ML estimates for real and hypothetical materials.

At the ML-r2SCAN level, AgPtPS2 (Cmc21, orthorhombic) (remark: without LO-TO splitting) shows a highest-frequency Γ mode without LO–TO splitting of 502 cm-1. At the ML-r2SCAN level, Na9Ag3W2O12 (Pm, monoclinic) (remark: without LO-TO splitting) shows a highest-frequency Γ mode without LO–TO splitting of 813 cm-1. According to ML-r2SCAN, N2H9InP2O8 (P-1, triclinic) (remark: without LO-TO splitting) has a highest-frequency Γ mode without LO–TO splitting of 3556 cm-1. At the ML-r2SCAN level, SrYGa3O7 (Cmm2, orthorhombic) (remark: without LO-TO splitting) shows a highest-frequency Γ mode without LO–TO splitting of 806 cm-1. At the ML-r²SCAN+rVV10 level, AgBS2 (P-1, triclinic) (remark: without LO-TO splitting) shows a highest-frequency Γ mode without LO–TO splitting of 961 cm-1. According to ML-r²SCANh, PbCu2SiSe4 (P3121) (remark: without LO-TO splitting) has a highest-frequency Γ mode without LO–TO splitting of 437 cm-1. At the ML-r²SCAN+rVV10 level, CeInSe2 (R3m) (remark: without LO-TO splitting) shows a highest-frequency Γ mode without LO–TO splitting of 171 cm-1. According to ML-r²SCANh, Li7SbO6 (R3, rhombohedral) (remark: without LO-TO splitting) has a highest-frequency Γ mode without LO–TO splitting of 711 cm-1. According to ML-r2SCAN, Y14Mg2Zn3Sn3 (P1, triclinic) (remark: without LO-TO splitting) has a highest-frequency Γ mode without LO–TO splitting of 220 cm-1. At the ML-r2SCAN level, CaLa2ZrO6 (R3, rhombohedral) (remark: without LO-TO splitting) shows a highest-frequency Γ mode without LO–TO splitting of 631 cm-1. At the ML-r2SCAN level, Sr6La9Te4Pd6 (P-43m) (remark: without LO-TO splitting) shows a highest-frequency Γ mode without LO–TO splitting of 139 cm-1. At the ML-r2SCAN level, NiGa35N36 (P3m1) (remark: without LO-TO splitting) shows a highest-frequency Γ mode without LO–TO splitting of 763 cm-1. According to ML-r²SCAN+rVV10, Mg4MnO4S (I-4, tetragonal) (remark: without LO-TO splitting) has a highest-frequency Γ mode without LO–TO splitting of 580 cm-1. According to ML-r²SCAN+rVV10, MgVSe2 (R-3m, rhombohedral) (remark: without LO-TO splitting) has a highest-frequency Γ mode without LO–TO splitting of 282 cm-1. According to ML-r2SCAN, Zr8Co2Si9Ge (P3m1) (remark: without LO-TO splitting) has a highest-frequency Γ mode without LO–TO splitting of 432 cm-1. According to ML-r2SCAN, Hf2TaAgTe5 (P42/mnm, tetragonal) (remark: without LO-TO splitting) has a highest-frequency Γ mode without LO–TO splitting of 200 cm-1. At the ML-r²SCAN+U level, Li8CrCo2Si3B4O18 (P-1, triclinic) (remark: without LO-TO splitting) shows a highest-frequency Γ mode without LO–TO splitting of 1260 cm-1. According to ML-r2SCAN, CaCu(TeO3)2 (C2/c) (remark: without LO-TO splitting) has a highest-frequency Γ mode without LO–TO splitting of 791 cm-1. At the ML-HSE06 level, BaCuBSe3 (P63/m, hexagonal) (remark: without LO-TO splitting) shows a highest-frequency Γ mode without LO–TO splitting of 740 cm-1. At the ML-r²SCAN+rVV10 level, KSrAsS4 (Pnma, orthorhombic) (remark: without LO-TO splitting) shows a highest-frequency Γ mode without LO–TO splitting of 445 cm-1. According to ML-r²SCAN+rVV10, InGa5GeSe7 (P1, triclinic) (remark: without LO-TO splitting) has a highest-frequency Γ mode without LO–TO splitting of 279 cm-1. According to ML-r2SCAN, Fe2VSe4 (I4/m) (remark: without LO-TO splitting) has a highest-frequency Γ mode without LO–TO splitting of 287 cm-1. At the ML-r2SCAN level, Ca2In2O5 (Pnma) (remark: without LO-TO splitting) shows a highest-frequency Γ mode without LO–TO splitting of 664 cm-1. According to ML-r2SCAN, BaCu2O3 (Cmmm, orthorhombic) (remark: without LO-TO splitting) has a highest-frequency Γ mode without LO–TO splitting of 580 cm-1. At the ML-r2SCAN level, Li2CaSnS4 (I-42m, tetragonal) (remark: without LO-TO splitting) shows a highest-frequency Γ mode without LO–TO splitting of 384 cm-1. At the ML-r2SCAN level, CaCrO(PO4) (C2/c) (remark: without LO-TO splitting) shows a highest-frequency Γ mode without LO–TO splitting of 1080 cm-1. At the ML-r²SCAN+U level, SiMoF6 (P1, triclinic) (remark: without LO-TO splitting) shows a highest-frequency Γ mode without LO–TO splitting of 807 cm-1. At the ML-r2SCAN level, BaCoOTe (P63mc) (remark: without LO-TO splitting) shows a highest-frequency Γ mode without LO–TO splitting of 569 cm-1. At the ML-r²SCAN+rVV10 level, Li8HfSb4 (Fd-3m, cubic) (remark: without LO-TO splitting) shows a highest-frequency Γ mode without LO–TO splitting of 387 cm-1. At the ML-r²SCAN+U level, NaCrAs2O7 (C2) (remark: without LO-TO splitting) shows a highest-frequency Γ mode without LO–TO splitting of 950 cm-1. According to ML-r2SCAN, Lu12Ta3WO28 (P1, triclinic) (remark: without LO-TO splitting) has a highest-frequency Γ mode without LO–TO splitting of 831 cm-1. At the ML-r2SCAN level, SrCa2In6O12 (R-3m, rhombohedral) (remark: without LO-TO splitting) shows a highest-frequency Γ mode without LO–TO splitting of 632 cm-1.